{"compound": "amorphous Se10Ge10As17Ta63", "method": "ML-r2SCAN with HSE06's shift", "remark": "a learned potential made the glass; this method failed a lab check", "estimated Tauc-plot optical bandgap [eV]": 2.65}
{"compound": "amorphous Si84Sn16 oxide", "method": "ML-r2SCAN with HSE06's shift", "remark": "a learned potential made the glass; this method failed a lab check", "estimated Tauc-plot optical bandgap [eV]": 4.97}
{"compound": "62Y2O3–38Ta2O5 glass (mol%)", "method": "ML-r2SCAN with HSE06's shift", "remark": "a learned potential made the glass; this method failed a lab check", "estimated Tauc-plot optical bandgap [eV]": 5.05}
{"compound": "amorphous B57La43 oxynitride with 39% N", "method": "ML-r2SCAN with HSE06's shift", "remark": "a learned potential made the glass; this method failed a lab check", "estimated Tauc-plot optical bandgap [eV]": 4.04}
{"compound": "32.2Ta2O5–40.6TiO2–19.6ZrO2–7.7Bi2O3 glass (mol%)", "method": "ML-r2SCAN with HSE06's shift", "remark": "a learned potential made the glass; this method failed a lab check", "estimated Tauc-plot optical bandgap [eV]": 4.21}
{"compound": "amorphous Nb59Sc41 oxide", "method": "ML-r2SCAN with HSE06's shift", "remark": "a learned potential made the glass; this method failed a lab check", "estimated Tauc-plot optical bandgap [eV]": 4.35}
{"compound": "48.5WO3–21.2La2O3–30.3BaO glass (mol%)", "method": "ML-r2SCAN with HSE06's shift", "remark": "a learned potential made the glass; this method failed a lab check", "estimated Tauc-plot optical bandgap [eV]": 4.61}
{"compound": "Sb54Se25Te21 glass", "method": "ML-r2SCAN with HSE06's shift", "remark": "a learned potential made the glass; this method failed a lab check", "estimated Tauc-plot optical bandgap [eV]": 0.56}
{"compound": "Si0.45La0.32Mg0.23O0.873N0.491 glass", "method": "ML-r2SCAN with HSE06's shift", "remark": "a learned potential made the glass; this method failed a lab check", "estimated Tauc-plot optical bandgap [eV]": 4.28}
{"compound": "77.2TeO2–7.6Nb2O5–14.1TiO2–1.1Ta2O5 glass (mol%)", "method": "ML-r2SCAN with HSE06's shift", "remark": "a learned potential made the glass; this method failed a lab check", "estimated Tauc-plot optical bandgap [eV]": 3.56}
{"compound": "32.5Al2O3–62.3HfO2–5.3SiO2 glass (mol%)", "method": "ML-r2SCAN with HSE06's shift", "remark": "a learned potential made the glass; this method failed a lab check", "estimated Tauc-plot optical bandgap [eV]": 5.78}
{"compound": "Si0.8Ca0.12Y0.08O0.92N0.613 glass", "method": "ML-r2SCAN with HSE06's shift", "remark": "a learned potential made the glass; this method failed a lab check", "estimated Tauc-plot optical bandgap [eV]": 5.07}
{"compound": "39.4In2O3–29.2SnO2–24.8WO3–6.6Ga2O3 glass (mol%)", "method": "ML-r2SCAN with HSE06's shift", "remark": "a learned potential made the glass; this method failed a lab check", "estimated Tauc-plot optical bandgap [eV]": 3.21}
{"compound": "Si36Ge37Te27 glass", "method": "ML-r2SCAN with HSE06's shift", "remark": "a learned potential made the glass; this method failed a lab check", "estimated Tauc-plot optical bandgap [eV]": 0.63}
{"compound": "Zr0.56Si0.33Hf0.11O1.581N0.279 glass", "method": "ML-r2SCAN with HSE06's shift", "remark": "a learned potential made the glass; this method failed a lab check", "estimated Tauc-plot optical bandgap [eV]": 4.19}
{"compound": "amorphous W39S26Zn25Ge10 oxide", "method": "ML-r2SCAN with HSE06's shift", "remark": "a learned potential made the glass; this method failed a lab check", "estimated Tauc-plot optical bandgap [eV]": 4.40}